The numbers that follow are not calculations or measurements: all are machine-learned estimates of what the specified method would give. Some random noise has been added.

For reference, the ML-predicted HSE06 binding energy of the added interstitial for an extra Mo atom between lattice sites held at a vacant site bordered by two Bi in substitutional positions in diamond-cubic germanium (remark: all defects neutral) is 1.9 eV.
Estimated Eb (isolated defects minus complex) for neutral pair from neutral constituents for Ca on Ge's site next to Si on Ge's site in diamond-cubic Ge (Fd-3m) (ML-predicted HSE06): 0.41 eV.
The neutral-interstitial binding energy obtained with ML-predicted HSE06 for the complex formed when the Ni_i defect joins the Mg3V cluster in Si is 1.34 eV.
The value we adopt for the ML-predicted HSE06 sequential binding energy (energy with which the preformed neutral cluster holds one further neutral interstitial) of Si-I containing Al at an interstitial site attached to the vacancy-dopant cluster BiV is 5.03 eV.
We report the ML-predicted HSE06 binding energy of the complex for neutral pair from neutral constituents (energy released on pairing) for Au on Ge's site next to Ba on Si's site in zinc-blende SiGe (F-43m, an ordered alloy) as 1.56 eV.
Going by ML-predicted HSE06, the pairing energy (energy released on pairing) for neutral pair from neutral constituents for H at a substitutional site next to interstitial C in Ge should be 2.9 eV.
In ML-predicted HSE06, the interstitial-to-cluster binding energy associated with a vacancy with three Be on neighbouring lattice sites in diamond cubic Si after capturing an extra Fe atom between lattice sites (remark: all defects neutral) is 2.1 eV.
As for the C2V cluster in diamond cubic Si (Fd-3m) after capturing the B interstitial, the attachment energy (one extra neutral interstitial joining a neutral cluster, positive if bound) with ML-predicted HSE06 comes out at 4.73 eV.
Checked the ML-predicted HSE06 capture energy (drop in energy on adding one neutral interstitial to the neutral cluster) for an extra C atom between lattice sites trapped by a single Bi4V defect in silicon and got 0.53 eV.
The sequential binding energy (energy with which the preformed neutral cluster holds one further neutral interstitial) obtained with ML-predicted HSE06 for the defect in diamond-cubic germanium made by adding an extra Zn atom between lattice sites to a cluster of two Si substituted next to a vacancy is 4.7 eV.
Our ML-predicted HSE06 estimate of the interstitial binding energy (relative to the existing neutral cluster and a distant neutral interstitial, positive if bound) for an interstitial Sc atom attached to a vacant site bordered by two Al in substitutional positions in Si is 1.97 eV.
Note on a fluorine substitutional next to a titanium substitutional (FGe–TiGe) in germanium: binding energy (neutral pair from neutral constituents, energy released on pairing) with ML-predicted HSE06 is 2.4 eV.
The ML-predicted HSE06 number for the binding energy (positive if they attract) (between neutral defects) of Ca$_{\mathrm{Si}}$-Bi$_{\mathrm{Si}}$ in zinc blende Si$_{0.5}$Ge$_{0.5}$ (F$\bar{4}$3m, modeled as an ordered alloy) is about 1.0 eV.
Note that the ML-predicted HSE06 cumulative binding energy for a vacancy decorated with three Zn on adjacent substitutional sites in diamond-cubic Ge (Fd-3m) (remark: all defects neutral) is 2.9 eV.
For one Cu atom in an interstitial position trapped by the Se4V complex in Ge (germanium), ML-predicted HSE06 gives the sequential binding energy (energy with which the preformed neutral cluster holds one further neutral interstitial) as 1.93 eV.
Based on ML-predicted HSE06, the pairing energy (positive = bound) for neutral defects for the (S(i)–Ni(Si)) defect complex in zinc-blende Si0.5Ge0.5 (chemically ordered alloy) is estimated at about 0.6 eV.
Result for an interstitial Nb atom attached to the InV cluster in germanium, ML-predicted HSE06 level, incremental binding energy (separate cluster and interstitial minus the combined complex, all neutral): 2.12 eV.
Note that the ML-predicted HSE06 association energy for neutral defects (positive means attraction) for F on Ge's site next to Fe on Ge's site in diamond-cubic Ge (Fd-3m) is 1.64 eV.
